Read every value below as a machine-learned estimate of what the stated method would give, not as a calculation or measurement. Some random noise has been added.

The surrogate r2SCAN interfacial dopant segregation energy for the C_Si substitutional defect at the interface of Si(001) with an overlayer of amorphous Zn0.7Zr0.3O1.3 (remark: an idealized interface; a learned potential made the glass) is -0.8 eV.
Note on ζ-Fe2N-type Mo2C(111) coated with Li(110), with S at a coverage of 1.08 ML at the boundary (remark: this method has passed no lab check, and failed one on pairs that react): work of separation (relaxed, with the impurity staying on whichever surface gives the lower energy) with surrogate r2SCAN+rVV10 is about 1.48 J/m2.
The surrogate r2SCAN data give the segregation energy (negative when the best interface site is more stable than a site inside the semiconductor) for the As_Si substitutional defect sitting between the VN film and the Si(110) surface (remark: an idealized interface) as -0.39 eV.
In the surrogate r2SCAN description of SnO2(110) (rutile structure) covered first with 1.3e15 C atoms per square centimetre and then with Rh(001) (remark: not checked against measurements), the work of separation after relaxation is 0.91 J/m2.
For the first-neighbour pair formed by interstitial S and Ta on the Ge sublattice in SiGe, surrogate HSE06 gives the pair stabilization energy (energy saved by combining two neutral defects into a neutral complex) as about 1.9 eV.
With surrogate r2SCAN+rVV10, the work of separation after relaxation for TiN(001) on Mo-ended A15-type Mo3Si(110) with 7.9 atoms/nm² of N where the two meet (remark: this method has passed no lab check, and failed one on pairs that react) is about 2.1 J/m2.
Note on a film of Sb(0001) on Ta-ended Ta2N(0001) (ε-Fe2N structure) with B at an areal density of 13.8 nm^-2 at the interface (remark: not checked against measurements): work of separation (relaxed separated slabs minus the joined interface, per unit area, with the impurity on its preferred side) with surrogate r2SCAN is 1.1 J/m².
The predicted pairwise binding energy for the centre in TiO2 (I41/amd) resulting from the capture of an extra Cl atom between lattice sites by a vacancy left by a missing O atom (remark: all defects neutral), using surrogate HSE06, is 5.41 eV.
Applied to Li2CO3(001) (zabuyelite structure) coated with Ir(001), with B at a coverage of 0.60 ML at the boundary (remark: not checked against measurements), surrogate r2SCAN gives the work of adhesion (energy per area to part the interface into relaxed surfaces, leaving the impurity where the energy is lower) as 0.6 J/m2.
If you need the binding energy for one Bi atom in place of a host Si atom in the first coordination shell of substitutional Fe on the Si site in SiGe, ordered as zinc blende (the real alloy is random) (remark: all defects neutral), surrogate HSE06 gives 1.4 eV.
Going by surrogate r2SCAN, the bulk-to-interface segregation energy for In substituting for Si at the interface between Ni3Ge and Si(001) (remark: an idealized interface) should be -1.5 eV.
The binding energy (energy released when two neutral defects form a neutral pair) obtained with surrogate HSE06 for the Re_Si substitutional defect as a nearest neighbour of Sn on the Si sublattice in SiGe is 0.1 eV.
We consider the Sc interstitial immediately neighbouring an extra Zn atom between lattice sites in SrTiO3 (I4/mcm), for which the surrogate HSE06 pairing energy (isolated neutral defects minus neutral pair, positive if bound) is 0.2 eV.
